Estimated by a model fitted to DFT

Calculations on CoAl(110) on Si3N4(10−10) (α-silicon nitride structure) with ML-r2SCAN+rVV10 (remark: this method failed its lab check) yield an ideal work of separation of 2.56 J m-2.